ML estimates for possibly hypothetical materials (not first-principles results):

formula  space group  system  theory  remark  ε(0/1-) − E$_v$ [eV]
Bi$_3$GaTe$_6$  P2$_1$/c  Te-on-Bi antisite defect  ML-HSE  further charges may be stable  0.59
cubic HfV$_2$O$_7$  Pa$\bar{3}$  F-on-O substitution  ML-HSE  further charges may be stable  4.15
Sr$_4$Ti$_4$GeO$_{14}$  P2$_1$/m  Cs-on-Sr substitution  ML-r2SCAN with HSE06 band edges  further charges may be stable  0.83
CdAlAsSe  R3m  C-on-As substitution  ML-DD-RSH-CAM  further charges may be stable  0.07
InP  F$\bar{4}$3m  Mn-on-In substitution  ML-r2SCAN+rVV10 with HSE06 band edges  further charges may be stable  0.41
K$_2$(SH)(SeH)  Pm  Pd-on-Se substitution  ML-HSE  further charges may be stable  2.91
AgZnInTe$_3$  Cm  N-on-Te substitution  ML-DD-RSH-CAM  further charges may be stable  0.00
BaCa$_2$Si$_3$O$_9$  P$\bar{1}$  Al-on-Si substitution  ML-HSE  further charges may be stable  1.04